Machine-learning estimates, not calculations

Compound; Space group; System; Method; Migration barrier [eV]
SiC; P63mc; interstitial Zr atoms in charge state +1, 4H; ML-estimated r2SCAN; 2.27